## RhNb₂O₆F (space group Imma, orthorhombic)
ML-r²SCAN results
Poisson ratio: 0.300